At the ML-r²SCAN level, BiH [P-1] (remark: without LO-TO splitting) shows a highest Γ-point phonon frequency of 2429 cm^-1.
At the ML model of a dielectric-dependent hybrid + SOC level, KTa0.75Nb0.25O3/Sr0.5Ca0.5SnO3 on SrSnO3(001) (remark: this method failed a lab check) shows a band offset CBM(Sr0.5Ca0.5SnO3) − CBM(KTa0.75Nb0.25O3) of 0.47 eV.
According to ML-r2SCAN+rVV10, a-B0.77Na0.23Ox (remark: a learned potential made the glass) has an energy of formation of -2.51 eV per atom.
According to ML-HSE, VSr3O5 [Pnma] has an electronic contribution to the dielectric constant of 3.51.